ML estimates for real and hypothetical materials:

With ML-r2SCAN+rVV10, we obtain for amorphous Si55Nb45 oxide (remark: a learned potential made the glass) a formation energy of -2.89 eV/atom. With ML-r2SCAN+rVV10 with HSE06 band edges, we obtain for Ca2Si(100) (Pnma)/SrO(100) (Fm-3m) a valence offset (film less substrate) of 3.81 eV. Calculations on MnO5Sr2Y in P21/m, #11 with ML-HSE yield an energy of formation of -2.86 eV/atom. With ML-r²SCAN, we obtain for Rh and Y on each other's sites in Y3RhB7 in Cmcm (charge: 0) an energy to exchange two nearby atoms of 4.36 eV. Calculations on Pb(100)/monolayer PbI2 with ML-r2SCAN+rVV10 with HSE06 band edges (remark: this method failed a lab check) yield an electron barrier of -0.24 eV. With ML-r²SCAN, we obtain for CoGa5Ti in P-43m, #215 an energy of formation of -0.27 eV/atom. With ML-r²SCAN, we obtain for a Pd5B2/AlAs(110) Schottky junction an interface energy of 0.51 J/m². With ML-r2SCAN+U+rVV10, we obtain for a copper(II) metasilicate(20-1) slab in C2/m, #12 an ionization energy of 7.02 eV. Calculations on Au in the Ta matrix (T = 600 K) with ML-r²SCAN yield a free energy of segregation to grain boundaries of -0.55 eV. Calculations on amorphous Si56Al33Sr11 oxide with ML-HSE (remark: a learned potential made the glass) yield an estimated gap with tail states of 5.62 eV. Calculations on the (010) surface of Li7YNb2O10 in P2/c with ML-r²SCAN yield a surface energy of 0.76 J/m2. With ML-r2SCAN+rVV10 with HSE06 band edges, we obtain for Zn(0001)/Sr-terminated orthorhombic perovskite-structured SrHfO3(010) an electron barrier of 2.36 eV. Calculations on I at the Te position in barium monotelluride in Fm-3m, #225 with ML-HSE (remark: further charges may be stable) yield a transition level above valence band (+1/0) of 2.29 eV. Calculations on Co2TiSe3 in P21/m with ML-r2SCAN+rVV10 yield an energy of formation of -0.66 eV/atom. With ML-r2SCAN+rVV10, we obtain for TiAl(101) on SrF2(111) (fluorite structure) (remark: this method failed a lab check) a work of separation of 0.59 J/m². With ML-r2SCAN with HSE06 band edges, we obtain for N on C's site in H21C21N2 in R-3 (remark: further charges may be stable) a transition level above valence band (+1/0) of 0.85 eV.